Sc2Ru5GaAl2 in P4/mbm, No. 127 | ML-DFT-r2SCAN | reflectance (650 nm) 51.7 %
Si(100) deposited on GaAs(110) | ML-r2SCAN+rVV10 | interface dipole 0.22 eV
YCrSO6 in P-31c, No. 163 | ML-r2SCAN+U shifted to the HSE06 gap | efficiency of an ideal solar cell 0.5 μm thick by direct absorption 0.0 %
CsVOF4 in C2, No. 5 | ML-r2SCAN+rVV10 | hole density of states mass 18.2 m_e
Al2Si3GeTe7S3 in Cccm | ML-DFT-r2SCAN | electron density of states mass 1.09 m_e
HfTaB2 in Amm2 | ML-r2SCAN+rVV10 | elastic constant (C44) 210.8 GPa
SrNS4 in P-1 | ML-r2SCAN+rVV10 and r2SCAN | mean longitudinal polar phonon 22.5 meV
ordered YbZn0.75Mg0.25 in Pmm2, No. 25 | ML-DFT-r2SCAN | interband ε2 (1.25 eV) 24.5
Nb14MoIr in P4/mmm, No. 123 | ML-DFT-r2SCAN | mean interband ε2 from 800 to 2500 nm 38.5
HfBeBi in P4/nmm, No. 129 | ML-r2SCAN+rVV10 | density 10.8 g/cm³
BaGd2H8 in Immm, No. 71 | ML-DFT-r2SCAN | hole mass (along c) 1.13 m_e
MgSbO2I in Pna21, No. 33 | ML-DFT-r2SCAN | cohesive energy with spin-orbit coupling 3.88 eV/atom
CaPdCl4 in I4/mcm, No. 140 | ML-DFT-r2SCAN | r2SCAN gap without the coupling 1.37 eV
Sr6Zn6Co2P12Pd9 in P-4m2, No. 115 | ML-DFT-r2SCAN | elastic constant (C11) 160 GPa
TbBi3Se6 in P-1, No. 2 | ML-r2SCAN+rVV10 | electron density of states mass 0.66 m_e
Ba5Au2 in C2/c, No. 15 | ML-DFT-r2SCAN | rms Fermi velocity 2.04 ×10⁵ m/s
Ca4Zn7Ni6RhAu2 in Pm | ML-DFT-r2SCAN | formation energy with spin-orbit coupling -0.31 eV/atom
Gd2Hf14Ga7Fe40GeB16 in Cmmm, No. 65 | ML-DFT-r2SCAN | rms Fermi velocity 2.29 ×10⁵ m/s
C18H18AuN6NaO2S6 in P-1, No. 2 | ML-r2SCAN+rVV10 | elastic constant (C66) 5.3 GPa
Al3GeAs4 in I-42m, No. 121 | ML-r2SCAN+rVV10 | net moment 0.000 μB per atom
LuN(100) deposited on rhombohedral Ga2O3(0001) | ML-r2SCAN+rVV10 | interface dipole -0.54 eV
CrCoGa in P63/mmc, No. 194 | ML-DFT-r2SCAN | sunlight absorbed by an opaque piece 43.5 %
TiV(PO4)2 in R3 | ML-r2SCAN+U | Curie Weiss temperature -6 K